Machine-learning estimates, not calculations

hexagonal La2O3, Re on La's site next to Sr on La's site; surrogate HSE06; binding energy in the neutral charge state: 3.6 eV
wurtzite GaN, vacant Ga site paired with a Li interstitial; ML-HSE06; binding energy (positive if they attract) (v_Ga(-1) + Li_i(+1) → v_Ga–Li_i(0)): 1.84 eV
m-HfO2, W_Hf substitution beside an I_O substitution; ML-predicted HSE06; binding energy (attraction positive) for I_O(+3) + W_Hf(+2) → I_O–W_Hf(+5): -0.97 eV
zinc-blende InP, Se in place of one P atom beside substitutional Al on the In sublattice; ML-HSE06; binding energy (positive if they attract) (between neutral defects): -0.05 eV
2H-WSe2 [P63/mmc], nearest-neighbor pair of tantalum in place of one tungsten atom and niobium on the tungsten site; surrogate HSE06; binding energy (positive if they attract) (Nb_W(-1) + Ta_W(-1) + h⁺ → Nb_W–Ta_W(-1)): -0.2 eV
orthorhombic Si2N2O, yttrium atom occupying a silicon site paired with a Li_i interstitial; surrogate HSE06; binding energy (positive if they attract) (between neutral defects): 5.76 eV
α-Al2O3, complex of a Ge atom occupying an Al site and Sn on the Al site; estimated HSE06; binding energy (positive if they attract) (Fermi level at the conduction band's bottom): -0.19 eV
4H-SiC [P63mc], V_Si vacancy beside a Si_C substitution; surrogate HSE06; binding energy of the complex formed via Si_C(+1) + v_Si(0) + h⁺ → Si_C–v_Si(+2): 3.52 eV
CuAu-type InGaAs2, first-neighbour pair formed by a single H interstitial and Sc at a site normally held by Ga, an ordered alloy; surrogate HSE06; complex binding energy for total charge +1: 0.2 eV
Hf0.5Zr0.5O2 in hafnia's polar orthorhombic form, with Hf and Zr in alternate (001) planes, La at a site normally held by Zr next to Se substituting for O; ML-HSE06; binding energy at E_F = the conduction band's bottom: 0.33 eV
2H-WS2 [P63/mmc], N on S's site next to interstitial vanadium (V, which isn't a vacancy); ML-estimated HSE06; pairing energy (> 0 is attractive) for N_{S}[−] + vanadiumᵢ[+] -> (N_{S}-vanadiumᵢ)[0]: 1.17 eV
bulk 2H-MoS2, single F atom replacing S and I on the S sublattice on neighbouring sites; ML-HSE06; reaction energy gain for F_S(-1) + I_S(+1) → F_S–I_S(0): 0.83 eV